Rough figures, taken from calculations and perturbed at random.

At the approximate HSE06 level, the binding energy of the complex (> 0 is attractive) for neutral defects for Sn substituting for Ga paired with F at an interstitial site in InGaZnO4 (indium gallium zinc oxide) (P2/m, alloy in an ordered configuration) (remark: F_i can rearrange into a lower defect) is 3.1 eV.
Next is Na substituting for Cd paired with P substituting for Te in zinc-blende cadmium(II) telluride (F-43m) (remark: the host may rearrange around Na_Cd–P_Te(0); a lower state of Na_Cd–P_Te(0) may be missing), where approximate HSE06 puts the binding energy of the complex (> 0 is attractive) for neutral defects at about 0.7 eV.
The binding energy of the complex (> 0 is attractive) for neutral defects for S substituting for O paired with Si substituting for Hf in m-hafnium dioxide (remark: a level of S_O–Si_Hf may be missing), according to approximate HSE06, is 2.2 eV.
In the approximate HSE06 description of Ge at a substitutional site paired with Se at a substitutional site in diamond cubic elemental silicon, the binding energy of the complex (> 0 is attractive) for neutral defects is 0.0 eV.
The approximate HSE06 data give the binding energy of the complex (> 0 is attractive) for neutral defects for Ti on Ga's site next to Zr on Ga's site in β-Ga2O3 (C2/m) as about 0.1 eV.
The value we adopt for the approximate HSE06 binding energy of the complex (> 0 is attractive) for neutral defects of F substituting for O paired with the O self-interstitial in HfZrO4 (hafnium zirconate) (Pc, alloy in an ordered configuration) (remark: the host may rearrange around F_O–O_i(0)) is 2.86 eV.
Approximate HSE06 binding energy of the complex (> 0 is attractive) for neutral defects for C on N's site next to O on N's site in wurtzite AlN (P63mc): 4.2 eV.
The predicted binding energy of the complex (> 0 is attractive) for neutral defects for a Si-site vacancy paired with H at an interstitial site in beta-trisilicon tetranitride (P6_3/m) (remark: the host may rearrange around v_Si–H_i(0); v_Si can rearrange into a lower defect), using approximate HSE06, is 5.79 eV.
